Machine-learning estimates, not calculations

Calculations on Mo on the Ga sublattice immediately neighbouring an interstitial N atom in zinc-blende GaAs with surrogate HSE06 yield a reaction energy gain for Mo_Ga(0) + N_i(-1) → Mo_Ga–N_i(-1) of 0.65 eV.